# A fitted model's guesses for known or invented materials

When Li₂RhZn (R3̄m) is calculated with ML-r2SCAN, the longitudinal speed of sound is 4.5 km s⁻¹.
When SrF₄ (P2₁/m) is calculated with ML-r2SCAN, the longitudinal speed of sound is 4.6 km s⁻¹.